Surrogate-model predictions

[ML-r2SCAN+rVV10] I41md NbP(101) on R3m KNO3(11-20) (remark: this method failed a lab check: work of separation): work per unit area to separate the interface into two free surfaces = 1 J/m²
[ML-r2SCAN+rVV10] P63/mmc Nb2AlC(0001) on R-3m KLaO2(10-14) (remark: this method failed a lab check: work of separation): work per unit area to separate the interface into two free surfaces = 1 J/m²
[ML-r2SCAN+rVV10] Im-3m Na(100) on R32 Ni3S2(10-11): work per unit area to separate the interface into two free surfaces = 1.2 J/m²
[ML-r2SCAN+rVV10] graphite-structured C (0001) with an Os (0001) overlayer (remark: this method failed its lab check): reversible work per unit area to separate the interface into two free surfaces = 0.6 J/m²
[ML-r2SCAN+rVV10] P4/mbm Ta3B2(110) on Pnma Ca2Ge(100) (remark: this method failed a lab check: work of separation): work per unit area to separate the interface into two free surfaces = 2.3 J/m²
[ML-r2SCAN+rVV10] P63/mmc Ta2GaC(0001) on P63mc AlN(0001)A (remark: this method failed a lab check: work of separation): work per unit area to separate the interface into two free surfaces = 4.5 J/m²
[ML-r2SCAN+rVV10] Fm-3m KCl (110)/P4/nmm BiOF (001): work per unit area to separate the interface into two free surfaces = 0.4 J/m²
[ML-r2SCAN+rVV10] P6_3/mmc Re (0001)/Fd-3m ScNi2 (100): work per unit area to separate the interface into two free surfaces = 4.4 J/m²
[ML-r2SCAN+rVV10] Fd-3m NdMg2 (111)/P6_3/mcm Ta5N6 (0001): work per unit area to separate the interface into two free surfaces = 2.8 J/m²
[ML-r2SCAN+rVV10] Immm Nb3B4 (001)/Fm-3m Al (100): work per unit area to separate the interface into two free surfaces = 3.5 J/m²
[ML-r2SCAN+rVV10] P-3m1 Sc2C (0001)/P4/mbm Ta3B2 (110): work per unit area to separate the interface into two free surfaces = 3.8 J/m²
[ML-r2SCAN+rVV10] P-3m1 PtTe2 (0001)/P6_3/mmc Hf2S (0001): work per unit area to separate the interface into two free surfaces = 2.3 J/m²
[ML-r2SCAN+rVV10] Im-3m Cr (100)/P-3m1 Sc2C (01-11): work per unit area to separate the interface into two free surfaces = 2.4 J/m²
[ML-r2SCAN+rVV10] P6_3/mmc InGaO3 (11-20)/P-4m2 InGaAs2 (001) [zincblende (100)]: work per unit area to separate the interface into two free surfaces = 1.3 J/m²
[ML-r2SCAN+rVV10] P2_1/m TaSe3 (001)/P6_3/mmc Mg (10-10): work per unit area to separate the interface into two free surfaces = 1.1 J/m²
[ML-r2SCAN+rVV10] P6_3mc MoN (10-10)/Pm-3m NbRh3 (110): work per unit area to separate the interface into two free surfaces = 4.4 J/m²
[ML-r2SCAN+rVV10] I-42m V3S (110)/P2_1/c La2SiO5 (010) (remark: this method failed a lab check: work of separation): work per unit area to separate the interface into two free surfaces = 1.5 J/m²
[ML-r2SCAN+rVV10] P6/mmm HfB2(11-20) on I4/mmm KAgO(110) (remark: this method failed a lab check: work of separation): work per unit area to separate the interface into two free surfaces = 1.8 J/m²
[ML-r2SCAN+rVV10] P6_3/mmc Cr2AlC (0001)/Fm-3m CaF2 (111) (remark: this method failed a lab check: work of separation): work per unit area to separate the interface into two free surfaces = 0.8 J/m²
[ML-r2SCAN+rVV10] Pm-3m HoRh (110)/C2/m Ta2Te3 (20-1): work per unit area to separate the interface into two free surfaces = 1.4 J/m²
[ML-r2SCAN+rVV10] Im-3m Ta (111)/Fm-3m ThO2 (111) (remark: this method failed a lab check: work of separation): work per unit area to separate the interface into two free surfaces = 1.9 J/m²
[ML-r2SCAN+rVV10] Immm Ti3B4 (001)/R-3m RbLaS2 (10-14) (remark: this method failed a lab check: work of separation): work per unit area to separate the interface into two free surfaces = 0.9 J/m²
[ML-r2SCAN+rVV10] P4/mmm NbRu (110)/I4/mcm Hf2Si (211): work per unit area to separate the interface into two free surfaces = 4.7 J/m²
[ML-r2SCAN+rVV10] R-3m RbSmSe2 (0001)/R-3m RbNdSe2 (0001): work per unit area to separate the interface into two free surfaces = 1.1 J/m²
[ML-r2SCAN+rVV10] Pnma ZrPtGe(100) on Pm-3m YMg(110): work per unit area to separate the interface into two free surfaces = 2.9 J/m²
[ML-r2SCAN+rVV10] P6_3/mmc Li3P (10-10)/Pm-3m CsBr (110): work per unit area to separate the interface into two free surfaces = 0.3 J/m²
[ML-r2SCAN+rVV10] Pm-3m Ni3Ge (100)/P4/nmm ThOS (001) (remark: this method failed a lab check: work of separation): work per unit area to separate the interface into two free surfaces = 2.4 J/m²
[ML-r2SCAN+rVV10] R-3m BaTiF6 (10-10)/Fm-3m GeTe (111): work per unit area to separate the interface into two free surfaces = 0.3 J/m²
[ML-r2SCAN+rVV10] Pmmn Cu3Al (100)/Pm-3m YAg (110): work per unit area to separate the interface into two free surfaces = 2.6 J/m²
[ML-r2SCAN+rVV10] P6/mmm MgB2(0001) on Immm CsS(011) (remark: this method failed a lab check: work of separation): work per unit area to separate the interface into two free surfaces = 0.6 J/m²
[ML-r2SCAN+rVV10] LiF (110) with a Ni (111) overlayer (remark: this method failed a lab check: a work of adhesion's change between two substrates): reversible work per unit area to separate the interface into two free surfaces = 0.6 J/m²
[ML-r2SCAN+rVV10] P4/mbm Ta3B2(110) on P6/mmm ZrB2(10-11): work per unit area to separate the interface into two free surfaces = 4.9 J/m²